# Output of a DFT surrogate for known or invented materials

When a neutral vacancy on the Rh sublattice (v<sub>Rh</sub>) in rhodium vanadium oxide (RhVO<sub>3</sub>) [#1] (rhodium-rich environment) is calculated with ML-r2SCAN+U, the formation energy E<sub>f</sub> is 0.60 eV.